Estimates, from a fitted model

# ML-estimated Debye θ [K]; ML-estimated bulk modulus B [GPa]; ML-estimated thermal conductivity κ [W/(cm K)]; ML-estimated highest optical mode frequency [cm⁻¹]
molybdenum gold antimonide (Mo$_{2.75}$Au$_{0.25}$Sb$_7$) 279, 110, 0.0370, 261
CeGa$_2$Cu intermetallic 282, 80, 0.144, 229
InP$_{0.3}$Sb$_{0.7}$ 223, 54, 0.052, 297
VSbTe$_3$ 178, 40, 0.0093, 243
Fe1.1Ni0.9 400, 160, 0.93, 287
yttrium iridium selenide (YIrSe) 237, 130, 0.073, 213
hafnium phosphide (HfP$_8$) 385, 67, 0.054, 502
Ge$_3$Ni 358, 110, 0.287, 268
monoclinic Ca$_2$FeSbO$_6$ (P2$_1$/c) 558, 170, 0.0424, 740
Cu$_{0.3}$Ba$_{0.7}$P$_2$O$_6$ 364, 44, 0.0246, 1332
Ca$_2$ZnAu$_3$ intermetallic 199, 72, 0.394, 190
cesium hafnium silver selenide (CsHfAgSe$_3$) 160, 32, 0.00492, 211
hexagonal niobium nickel boride (Nb$_7$Ni$_3$B$_8$) (P6/mmm) 675, 270, 0.339, 714
holmium bismuth telluride (Ho$_4$Bi$_3$Te) 190, 59, 0.232, 139
Ba0.63Sr0.37Pb3 128, 35, 0.107, 128
LaInSSeO 238, 65, 0.0173, 521
indium cobalt antimonide (InCoSb$_2$) 267, 80, 0.213, 233
DyTeSi 254, 53, 0.095, 367
lithium tungsten carbide (Li$_2$W$_3$C) 320, 190, 0.154, 787
Zn$_{23}$Ni$_4$AsIr$_5$ 298, 130, 0.223, 272
ErOs3I2 167, 68, 0.051, 241
Mo$_2$S$_8$Ti 251, 24, 0.0215, 546
lanthanum nickel arsenide (La$_3$Ni$_{20}$As$_6$) 325, 140, 0.119, 283
sodium nickel sulfide (NaNi$_2$S$_2$) 307, 58, 0.072, 373